{"compound": "non-crystalline Zn-Sn-Ga-O (cation ratio Zn:Sn:Ga = 78:18:4)", "method": "ML-r2SCAN+rVV10", "remark": "a learned potential made the glass", "formation energy [eV/atom]": -1.62}
{"compound": "non-crystalline Se-Sb-Ge-Si (25 at.% Sb, 18 at.% Ge and 17 at.% Si, balance Se)", "method": "ML-r2SCAN+rVV10", "remark": "a learned potential made the glass", "formation energy [eV/atom]": -0.12}